Estimated by a model fitted to DFT

{"formula": "Pm-3m TiRu(110) on Fm-3m InTe(111)", "xc": "estimated r2SCAN+rVV10", "work of separation (WoS) [J m⁻²]": 2.16}
{"formula": "Pm-3m HoHg(110) deposited on Pm-3m Sr₃BiN(110)", "xc": "estimated r2SCAN+rVV10", "remark": "this method failed a lab check: work of separation", "work of separation (WoS) [J m⁻²]": 1.28}
{"formula": "P-3m1 Ta₂C(01-11) deposited on P6₃mc ZnO(10-10)", "xc": "estimated r2SCAN+rVV10", "remark": "this method failed a lab check: work of separation", "work of separation (WoS) [J m⁻²]": 2.52}
{"formula": "P6₃/mmc K₃As(0001) deposited on Cm ScAl₃N₄(010) [wurtzite (11-20)]", "xc": "estimated r2SCAN+rVV10", "work of separation (WoS) [J m⁻²]": 0.79}
{"formula": "Fd-3m PrPt₂(111) deposited on Pm-3m PrCd(110)", "xc": "estimated r2SCAN+rVV10", "work of separation (WoS) [J m⁻²]": 2.52}
{"formula": "Fm-3m YH2(111) on Pm-3m HoMg(100)", "xc": "estimated r2SCAN+rVV10", "work of separation (WoS) [J m⁻²]": 1.52}
{"formula": "Fm-3m Cu(100) on P4/mmm CoPt(101)", "xc": "estimated r2SCAN+rVV10", "work of separation (WoS) [J m⁻²]": 3.46}
{"formula": "Fd-3m ScNi2(111) on P-3m1 CaCd2P2(0001)", "xc": "estimated r2SCAN+rVV10", "remark": "this method failed a lab check: work of separation", "work of separation (WoS) [J m⁻²]": 2.26}